A fitted model's guesses for materials that may not exist (not first-principles results):

[ML-r2SCAN with HSE06 band edges] rhodium silicide on H-terminated diamond(100) (remark: this method failed a lab check): Φ_Bn = 4.89 eV
[ML-r2SCAN with HSE06 band edges] ScGa3 on InGaP2(001) (remark: this method failed a lab check): Φ_Bn = 0.59 eV
[ML-r2SCAN with HSE06 band edges] Ti2AlN on germanium(110) (remark: this method failed a lab check): Φ_Bn = 0.44 eV
[ML-r2SCAN with HSE06 band edges] TiNi2Ga on AlGaSb2(001) (remark: this method failed a lab check): Φ_Bn = 0.39 eV
[ML-r2SCAN with HSE06 band edges] ZrW2 on 6H-SiC(0001) (remark: this method failed a lab check): Φ_Bn = 0.86 eV
[ML-r2SCAN with HSE06 band edges] MoIr on SiGe(110) (remark: this method failed a lab check): Φ_Bn = 0.72 eV
[ML-r2SCAN with HSE06 band edges] niobium monosulfide on Ga2AsSb(001) (remark: this method failed a lab check): Φ_Bn = 0.17 eV
[ML-r2SCAN with HSE06 band edges] PdGa5 on GaN(10-10) (remark: this method failed a lab check): Φ_Bn = 1.08 eV
[ML-r2SCAN with HSE06 band edges] chromium monoboride on aluminum arsenide (001) (remark: this method failed a lab check): Φ_Bn = 0.89 eV
[ML-r2SCAN with HSE06 band edges] VAu2 on α-Ga2O3(0001) (remark: this method failed a lab check): Φ_Bn = 0.94 eV
[ML-r2SCAN with HSE06 band edges] TaIr on c-BN(001) (remark: this method failed a lab check): Φ_Bn = 3.33 eV
[ML-r2SCAN with HSE06 band edges] V3Pt on gallium phosphide (110) (remark: this method failed a lab check): Φ_Bn = 1.16 eV